ML-DFT (r2SCAN) predicts that BaTh2Ga7Os2 (I4mm) has a lowest plasmon frequency of 14 eV. ML-DFT (r2SCAN) gives La2LuMg3Rh11 (Pm) a lowest plasmon frequency of 11 eV. ML-DFT (r2SCAN) predicts that Ca2MnIn3Ir9 (P21) has a lowest plasmon frequency of 15 eV. ML-DFT (r2SCAN) predicts that V7Ru6B8 (Cm) has a lowest plasmon frequency of 22 eV. ML-DFT (r2SCAN) gives ScTaSn (P4/nmm) a lowest plasmon frequency of 16 eV. ML-DFT (r2SCAN) predicts that Sr4Zn4Ga4Cu3 (Pmmn) has a lowest plasmon frequency of 12 eV. ML-r²SCAN+rVV10 predicts that SiCLa (Cc) has a lowest plasmon frequency of 14 eV. ML-r²SCAN+rVV10 gives Lu6Si2S3Se (R3m) a lowest plasmon frequency of 18 eV. ML-DFT (r2SCAN) predicts that Fe5NiPt4 (Pmmm) has a lowest plasmon frequency of 21 eV. ML-DFT (r2SCAN) predicts that Zr7In7Ru3Pt8 (P63/mmc) has a lowest plasmon frequency of 13 eV. ML-DFT (r2SCAN) gives Sr3In2La2 (Immm) a lowest plasmon frequency of 10 eV. ML-DFT (r2SCAN) predicts that MoNi6 (Fm-3m) has a lowest plasmon frequency of 11 eV.